# Machine-learning estimates (not simulated directly)

Cu5ZnRuV6O23 [P21]
functional: ML-r2SCAN+U
hole mass: 12 m_e